These calculated values have been blurred a little, so none is exact

formula	space group	system	method	remark	result
monoclinic HfO2	-	Sn at a site normally held by Hf immediately neighbouring N at an interstitial site	approximate HSE06	-	ε(+3/+2) measured down from the conduction band edge 3.8 eV
silicon	-	complex of an Al atom occupying a Si site and a Ni interstitial	approximate HSE06	-	equilibrium binding energy at the valence band's top 1 eV
bixbyite In2O3	-	nearest-neighbor pair of a Si atom occupying an In site and a C_O substitution	approximate HSE06	the host may rearrange around C_O–Si_In(+7); C_O–Si_In(+7) may not be converged; C_O(+6) may not be converged	binding energy with the Fermi level at the host's own trapped hole's level -0.43 eV
monoclinic ZrO2	-	Ta substituting for Zr immediately neighbouring one Cl atom in place of a host O atom	approximate HSE06	-	complex binding energy for total charge +1 -0.02 eV
alpha-SnO	-	O monovacancy in the first coordination shell of one In atom in place of a host Sn atom	approximate HSE06	-	transition level for +1/-1 relative to the VBM 0.62 eV
ZnTe	F-43m	complex of Cl substituting for Te and substitutional N on the Te sublattice	approximate HSE06	-	charge-neutral pair binding energy 2.31 eV
theta-Al2O3	-	nearest-neighbour configuration of a vacancy left by a missing Al atom and a single O vacancy	approximate HSE06	-	binding energy (attraction positive) for v_Al(-2) + v_O(+2) → v_Al–v_O(0) 3.63 eV
BeO	-	+4 state of Hf_int, wurtzite	approximate HSE06	-	kinetic barrier to long-range diffusion (within the (0 0 1) plane) 2.46 eV
InGaZnO4	P2/m	complex of W in place of one In atom and an extra, interstitial O atom, an ordered alloy	approximate HSE06	-	energy lowering upon pairing, W_In(+1) + O_i(0) → W_In–O_i(+1) 2.16 eV
rutile GeO2	-	Au atom at an interstitial site, q = +1	approximate HSE06	-	migration energy (along [0 0 1]) 0.86 eV
Hf0.5Zr0.5O2 in hafnia's polar orthorhombic form, with Hf and Zr in alternate (001) planes	-	first-neighbour pair formed by a vacant Hf site and the F-on-O substitution	approximate HSE06	F_O–v_Hf can rearrange into a lower defect; v_Hf can rearrange into a lower defect	binding energy when E_F lies at the conduction band's bottom 0.67 eV
sinoite (Si2N2O)	-	nearest-neighbor pair of carbon substituting for nitrogen and a boron atom occupying a silicon site	approximate HSE06	B_Si–C_N can rearrange into a lower defect	fixed-charge binding energy for B_Si(-1) + C_N(0) → B_Si–C_N(-1) 0.34 eV